## Sr$_5$Nb$_2$O$_{10}$ (P1)
ML-r2SCAN+rVV10 results
atomization energy per atom with SOC: 6.23 eV per atom

## Zn4ScGaO7 (P63/mmc), (0001) surface, from the bulk band edges
ML-r2SCAN results
E$_{vac}$ − E$_{CBM}$: 4.08 eV

## Eu$_2$Ti$_3$Nb$_{15}$Ga$_2$Ni (C2/m)
ML-r2SCAN results
ratio of bulk modulus to shear modulus: 2.87

## Ag$_3$In$_3$Ga$_8$ (Immm)
ML-r2SCAN results
Im ε$_{inter}$ at ħω = 0.5 eV: 176

## RhPd$_3$Cu$_2$ (P4/mmm)
ML-r2SCAN results
localized surface plasmon resonance quality factor −ε$_1$/ε$_2$ at 633 nm: 0.71

## CoAsTe (P21/c)
ML-r2SCAN results
Drude plasma energy (maximum over directions): 1.62 eV

## Na$_2$PuF$_6$ (Immm)
ML-r2SCAN results
effective hole mass for density of states calculations: 11.7 m₀

## BaCa$_5$Mg$_4$ (P4/mmm)
ML-r2SCAN results
reflectance trough wavelength: 545 nm